# Learned estimates of DFT results for real and hypothetical materials (not simulated directly)

At the ML-r2SCAN+rVV10 with HSE06 band edges level, a Se antisite on the Te site (Se_Te) in tetragonal Cd2TeSe in I-42d (in the growth limit that most favours this defect) (remark: further charges may be stable) shows an energy of defect formation with the Fermi level at the gap centre of -0.01 eV.
At the ML-r2SCAN+rVV10 with HSE06 band edges level, interstitial Al (Al_i) in orthorhombic Ca3AlSb3 in Cmce (in the growth limit that most favours this defect) (remark: further charges may be stable) shows an energy of defect formation with the Fermi level at the gap centre of 1.75 eV.
According to ML-r2SCAN with HSE06 band edges, interstitial H in Sr2Zn2As3 in C2/m (in the growth that favours it most) (remark: further charges may be stable) has an energy of defect formation with the Fermi level at the gap centre of 1.31 eV.
At the ML-r2SCAN+rVV10 with HSE06 band edges level, interstitial K in K3NbS4 in P2/m (in the growth that favours it most) (remark: further charges may be stable) shows an energy of defect formation with the Fermi level at the gap centre of 0.55 eV.